Properties predicted by machine learning for possibly hypothetical materials:

O3 Ta1 Ti2 in No. 189
functional: ML-r²SCAN
formation energy from the elements: -2.5 eV atom⁻¹

Fe1 Ga1 Sn1 in No. 107
functional: ML-r2SCAN+rVV10
formation energy from the elements: 0.1 eV atom⁻¹

Sc6AsP2S3 in C2/m
functional: ML-r²SCAN
formation energy from the elements: -1.9 eV atom⁻¹

As4 Cu4 Mg3 Pb1 S12 in No. 9
functional: ML-rev-vdW-DF2
formation energy from the elements: -0.5 eV atom⁻¹